As_S in tungsten disulphide (WS2) (P6_3/mmc) was studied in ML-r2SCAN+rVV10, against HSE06's band edges, where its depth of the deepest CTL from the closest band edge equals 0.197 eV.
Within ML-r2SCAN+rVV10, against HSE06's band edges, W_Nb in Ba3NbAs3O (Pnma) is found to have a depth of the deepest CTL from the closest band edge of 0.425 eV.
Within ML-r2SCAN, against HSE06's band edges, Al_Ti in cadmium titanium oxide CdTi6O13 (P-1) is found to have a depth of the deepest CTL from the closest band edge of 1.00 eV.
Within ML-r2SCAN, against HSE06's band edges, Ag_i in hafnium germanate (HfGeO4) (I4_1/a) is found to have a depth of the deepest CTL from the closest band edge of 1.93 eV.
Within ML-r2SCAN, against HSE06's band edges, Li_Sr in strontium gallium oxide SrGa4O7 (C2/c) is found to have a depth of the deepest CTL from the closest band edge of 1.18 eV.
Within ML-r2SCAN+rVV10, against HSE06's band edges, Ge_As in LiAl2AsS2 (I-4m2) is found to have a depth of the deepest CTL from the closest band edge of 1.24 eV.
Ge_As in aluminum arsenide (AlAs) (P6_3mc) was studied in ML-r2SCAN+rVV10, against HSE06's band edges, where its depth of the deepest CTL from the closest band edge equals 0.468 eV.
Mg_Ga in yttrium copper gallium oxide YCu8Ga7O16 (Cm) was studied in ML-r2SCAN, against HSE06's band edges, where its depth of the deepest CTL from the closest band edge equals 0.438 eV.
Ge_Sb in Sb8Se9O3 (P-1) was studied in ML-r2SCAN+rVV10, against HSE06's band edges, where its depth of the deepest CTL from the closest band edge equals 0.50 eV.
Within ML-r2SCAN, against HSE06's band edges, Ti_Si in BaSiN2 (Cmce) is found to have a depth of the deepest CTL from the closest band edge of 0.74 eV.
H_i in lutetia (Lu2O3) (Ia-3) was studied in ML-r2SCAN, against HSE06's band edges, where its depth of the deepest CTL from the closest band edge equals 2.19 eV.
Interstitial Hg in Al2Ge2O7 (C2/c) was studied in ML-r2SCAN, against HSE06's band edges, where its depth of the deepest CTL from the closest band edge equals 1.80 eV.
Nb_i in Ag2SnTe2Se (Cmc2_1) was studied in ML-r2SCAN+rVV10, against HSE06's band edges, where its depth of the deepest CTL from the closest band edge equals 0.190 eV.
In on Cd's site in CdS (P63mc) was studied in ML-r2SCAN+rVV10, against HSE06's band edges, where its depth of the deepest CTL from the closest band edge equals 0.253 eV.
Pd_Ga in calcium gallate (CaGa2O4) (Pnma) was studied in ML-r2SCAN, against HSE06's band edges, where its depth of the deepest CTL from the closest band edge equals 2.26 eV.
Mn_V in bismuth vanadium oxide Bi24V2O41 (P222) was studied in ML-r2SCAN, against HSE06's band edges, where its depth of the deepest CTL from the closest band edge equals 1.16 eV.